Surrogate-model predictions

α-Ga(001)/monoclinic Ni3Sn4(20-1) junction; ML-estimated r2SCAN+rVV10; ideal work of separation 1.83 J m⁻²
cubic YZn(100)/monoclinic SrBi2O4(100) junction; ML-estimated r2SCAN+rVV10 (remark: this method failed a lab check: work of separation); ideal work of separation 2.46 J m⁻²
hexagonal VB2(10-12)/tetragonal CdSnAs2(100) junction; ML-estimated r2SCAN+rVV10 (remark: this method failed a lab check: work of separation); ideal work of separation 2 J m⁻²
half-Heusler TmNiSb(100)/TiO2(100) (P42/mnm) junction; ML-estimated r2SCAN+rVV10; ideal work of separation 1.48 J m⁻²
cubic Mo3Si(100)/rhombohedral MgCN2(01-12) junction; ML-estimated r2SCAN+rVV10 (remark: this method failed a lab check: work of separation); ideal work of separation 1.16 J m⁻²
cubic YIr2(100)/cubic TiIr3(110) junction; ML-estimated r2SCAN+rVV10; ideal work of separation 4.42 J m⁻²
Cu3Au(111) in contact with RhSi(001); ML-estimated r2SCAN+rVV10 (remark: this method has passed no lab check, and failed one on pairs that react); ideal work of separation 2.71 J m⁻²
P63/mmc Ta2GaC(0001) on P21/m Ir4Si5(100); ML-estimated r2SCAN+rVV10; ideal work of separation 4.09 J m⁻²
monoclinic TaTe2(20-1)/tetragonal Hf3Si2(110) junction; ML-estimated r2SCAN+rVV10; ideal work of separation 2.47 J m⁻²
monoclinic NbSb2(10-1)/monoclinic ZnSiO3(100) junction; ML-estimated r2SCAN+rVV10 (remark: this method failed a lab check: work of separation); ideal work of separation 0.59 J m⁻²
Pnma CoB(001) on C2/c BiVO4(110); ML-estimated r2SCAN+rVV10 (remark: this method failed a lab check: work of separation); ideal work of separation 1.53 J m⁻²
hexagonal TaSi2(10-10)/wurtz-stannite AgCd2GaS4(100) junction; ML-estimated r2SCAN+rVV10 (remark: this method failed a lab check: work of separation); ideal work of separation 1.82 J m⁻²
hexagonal Co(0001)/β-Mo2N(101) junction; ML-estimated r2SCAN+rVV10; ideal work of separation 4.48 J m⁻²
layered LiNbO2(0001)/rhombohedral NiTiO3(0001) junction; ML-estimated r2SCAN+rVV10; ideal work of separation 2.2 J m⁻²
hexagonal WN(10-10)/hexagonal HfB2(0001) junction; ML-estimated r2SCAN+rVV10; ideal work of separation 4.35 J m⁻²
tetragonal Cr5B3(001)/cubic BaO(100) junction; ML-estimated r2SCAN+rVV10 (remark: this method failed a lab check: work of separation); ideal work of separation 1.5 J m⁻²
cubic Si(110)/cubic CsPbCl3(110) junction; ML-estimated r2SCAN+rVV10; ideal work of separation 0.64 J m⁻²
Fm-3m CoSi2(111) on Fm-3m Ir(111); ML-estimated r2SCAN+rVV10; ideal work of separation 4.51 J m⁻²
cubic InP(100)/trigonal BaZnO2(01-12) junction; ML-estimated r2SCAN+rVV10; ideal work of separation 1.24 J m⁻²
α-B6O(10-11)/chalcopyrite CaGeN2(101) junction; ML-estimated r2SCAN+rVV10; ideal work of separation 2.62 J m⁻²
orthorhombic AgCuS(001)/cubic ZnSe(111)A junction; ML-estimated r2SCAN+rVV10; ideal work of separation 1.51 J m⁻²
L12 Ni3Si(100)/orthorhombic Ca2Sn(100) junction; ML-estimated r2SCAN+rVV10 (remark: this method failed a lab check: work of separation); ideal work of separation 2.22 J m⁻²
cubic TiN(100)/orthorhombic RuAs2(101) junction; ML-estimated r2SCAN+rVV10 (remark: this method failed a lab check: work of separation); ideal work of separation 1.74 J m⁻²
P-42m AgIn5Se8(001) on Cmc21 Sr2Nb2O7(010); ML-estimated r2SCAN+rVV10; ideal work of separation 0.38 J m⁻²
hexagonal Zr(0001)/orthorhombic Nb5B6(010) junction; ML-estimated r2SCAN+rVV10; ideal work of separation 4.36 J m⁻²
α-Ti2Se(100)/cubic Mg2Sn(110) junction; ML-estimated r2SCAN+rVV10 (remark: this method failed a lab check: work of separation); ideal work of separation 1.7 J m⁻²
tetragonal CdSiAs2(101)/cubic MnO(100) junction; ML-estimated r2SCAN+rVV10; ideal work of separation 0.53 J m⁻²
cubic ScPt(110)/trigonal Tm2O2S(0001) junction; ML-estimated r2SCAN+rVV10 (remark: this method failed a lab check: work of separation); ideal work of separation 2.06 J m⁻²
α-Ti2Se(100)/cubic InAs(110) junction; ML-estimated r2SCAN+rVV10 (remark: this method failed a lab check: work of separation); ideal work of separation 2.06 J m⁻²
orthorhombic InSbS3(001)/emplectite BiCuS2(001) junction; ML-estimated r2SCAN+rVV10; ideal work of separation 0.26 J m⁻²
face-centered cubic Ag(111)/β-BeO2H2(001) junction; ML-estimated r2SCAN+rVV10 (remark: this method failed a lab check: work of separation); ideal work of separation 0.38 J m⁻²
Cu3Au(111) on V-ended V3Si(111) (A15 structure); ML-estimated r2SCAN+rVV10 (remark: this method has passed no lab check, and failed one on pairs that react); ideal work of separation 3.47 J m⁻²